# Properties predicted by machine learning for possibly hypothetical materials

| crystal | symmetry | system | theory | remark | result |
|---|---|---|---|---|---|
| amorphous SiO2/HfO2 with an oxide layer of Nd | - | - | ML-r²SCAN | a learned potential made the glass; this method failed a lab check; the HfO2 is largely crystalline | shift in threshold voltage -0.574 V |
| potassium fluoride (100) (Fm-3m)/zirconia(100) (P4_2/nmc) junction | - | - | ML-r²SCAN+rVV10 with HSE06 band edges | - | hole barrier from KF into ZrO2 -2.65 eV |
| La4As3 | R-3m | - | ML-r²SCAN | - | estimated E_gap 0.00 eV |
| Ga2SnSe4 | Cccm | (010) surface, from the bulk band edges | ML-r²SCAN | - | ionization potential 5.20 eV |
| ordered Hg0.2Cd0.8Se(11-20) surface | R3m | from the bulk band edges | ML-r²SCAN+rVV10 | - | ionization potential 5.77 eV |
| amorphous Fe50Na34K16 oxide | - | - | ML-r²SCAN | a learned potential made the glass | static k value 9.8 |
| Os2OF3 | Imma | - | ML-r²SCAN+U | - | shear modulus of elasticity 42.8 GPa |
| amorphous Si0.5Ge0.21Nb0.17Sn0.12O2.085 | - | - | ML-r²SCAN | a learned potential made the glass | static k value 6.42 |